Estimated by a model fitted to DFT

With ML-estimated r2SCAN+rVV10, we obtain for Pm-3m RuAl(100) on I41/amd WB(001) an interfacial work of separation of 5.94 J/m^2.
Calculations on Pm-3m ZrRu (111) with a Pm-3m YZn (110) overlayer with ML-estimated r2SCAN+rVV10 yield an interfacial work of separation of 3.59 J/m^2.
Calculations on Fm-3m Co2FeAl(111) on I4/mmm Ca4Bi2O(001) with ML-estimated r2SCAN+rVV10 (remark: this method failed a lab check: work of separation) yield an interfacial work of separation of 1.57 J/m^2.
Calculations on F-43m GaAs (111)A with a Fm-3m Na2S (111) overlayer with ML-estimated r2SCAN+rVV10 yield an interfacial work of separation of 0.52 J/m^2.
With ML-estimated r2SCAN+rVV10, we obtain for Pm-3n Nb3Sn(100) on I-4 ZnGa2S4(100) (remark: this method failed a lab check: work of separation) an interfacial work of separation of 1.97 J/m^2.
Calculations on Pm-3n Nb3Ge (111) with a C2/m TaTe2 (20-1) overlayer with ML-estimated r2SCAN+rVV10 yield an interfacial work of separation of 2.14 J/m^2.
With ML-estimated r2SCAN+rVV10, we obtain for Pm-3m SrHg (110) with a Pm-3m MgPd (111) overlayer an interfacial work of separation of 2.11 J/m^2.
With ML-estimated r2SCAN+rVV10, we obtain for Pm-3m FeNi3 (111) with a Cmce Ga (100) overlayer an interfacial work of separation of 3.4 J/m^2.
Calculations on P4132 Ta3Al2C(100) on Im-3m Li(100) with ML-estimated r2SCAN+rVV10 yield an interfacial work of separation of 2.48 J/m^2.
With ML-estimated r2SCAN+rVV10, we obtain for I4/mmm Rb2CaH4 (001) with a Pm-3m SrTiO3 (100) overlayer an interfacial work of separation of 0.66 J/m^2.
With ML-estimated r2SCAN+rVV10, we obtain for P-3m1 NiTe2(0001) on I41/amd LuVO4(100) (remark: this method failed a lab check: work of separation) an interfacial work of separation of 0.36 J/m^2.
Calculations on P4/nmm WO3 (001) with a P-1 HfZrO4 (001) [baddeleyite (001)] overlayer with ML-estimated r2SCAN+rVV10 yield an interfacial work of separation of 1.35 J/m^2.